formula  space group  case  theory  remark  result
Pt₂Al₂Zn(210)  #127  -  an ML model of the study of adsorption in HSE06+D4 (starting from r2SCAN's structures)  -  HSE06-D4 adsorption energy of CO -1.06 eV
CaAg₈Al₄(100)  #139  -  ML-r2SCAN meta-GGA  -  surface energy σ 1.04 J m-2
K₆Gd₃Y₂ScS₁₂  #82  -  ML-r2SCAN+rVV10  -  effective mass of electrons 1.32 m_0
La₅Tc₂P₄Ru₂O₆  #13  -  ML-r2SCAN meta-GGA  -  E_form -2.41 eV per atom
Ge₇Si₂₅  #1  P_Ge center  ML-r2SCAN with HSE06 band edges  further charges may be stable  ε(0/+) − E_v 1.03 eV
Zr₂InN(0001) grown on TaON(100)  -  -  ML-r2SCAN+rVV10  this method failed a lab check  interface separation energy 3.52 J m-2
BaInNb₂N₅  #4  -  ML-r2SCAN meta-GGA  -  B_0 71 GPa
Al₂O₃ covered by crystalline ZrAlN₂  -  -  ML-r2SCAN meta-GGA  a learned potential made the glass  unrelaxed interfacial separation energy per unit area 2.43 J m-2
Cu₂CdSnSe₃S  #8  As_S center  ML-r2SCAN with HSE06 band edges  further charges may be stable  ε(-/0) − E_v 0.30 eV
zinc blende BN  -  P_N center, at the chemical potential limit most favorable to the defect  ML-r2SCAN with HSE06 band edges  further charges may be stable  E_form (E_F at midgap) 5.95 eV
Dy3InSe2  P-3m1  -  ML-HSE06 hybrid DFT  4f levels left out  estimated band-gap energy 0.00 eV
K2RuOF4  Pbam  -  ML-HSE06 hybrid DFT  -  estimated band-gap energy 2.56 eV
Pd5Se2  C2/c  (001) surface  ML-r2SCAN meta-GGA  -  surface energy σ 0.69 J m-2
Cd(0001) on top of CaF₂(111) (fluorite structure)  -  -  ML-r2SCAN+rVV10 with HSE06 band edges  -  n-type Schottky barrier 3.48 eV
RbLiNp₂S₄  #63  -  ML-r2SCAN meta-GGA  -  shear modulus μ 26.4 GPa
Li₃ScS₃(21-31)  #148  -  ML-r2SCAN meta-GGA  -  surface energy σ 0.50 J m-2
CsRbNa₂Li₈As₄  #3  -  ML-r2SCAN+rVV10  -  effective mass (holes) 0.72 m_0
WSi₂N₄ monolayer in contact with Pt₃Sn(111)  -  -  ML-r2SCAN+rVV10 with HSE06 band edges  this method failed a lab check  n-type Schottky barrier 1.56 eV
Cs₃Nb₂S₁₁  #14  -  ML-r2SCAN+rVV10  -  B_0 17.1 GPa
CsHgPo(001)  #71  -  ML-r2SCAN meta-GGA  -  work function 2.16 eV
stack with a mixed oxide of barium (50%) and indium (50%) between amorphous SiO₂ and amorphous HfO₂ at a coverage of 3.6×10¹⁴ cations/cm²  -  -  ML-r2SCAN meta-GGA  a learned potential made the glass; this method failed a lab check; the HfO2 is largely crystalline  ΔV_th -0.909 V
BaSbO₃  #225  -  ML-HSE06 hybrid DFT  -  estimated band-gap energy 0.00 eV
PbHf₀.₇₅Ti₀.₂₅O₃/CaHfO₃ on GdLuO₃(001)  -  -  an ML model of a dielectric-dependent hybrid with spin–orbit coupling  this method failed a lab check  CBO (CaHfO₃ − PbHf₀.₇₅Ti₀.₂₅O₃) 2.35 eV
amorphous Mg53Al24Si23 oxide  -  -  ML-r2SCAN meta-GGA  a learned potential made the glass  energy of formation (E_form) -2.96 eV per atom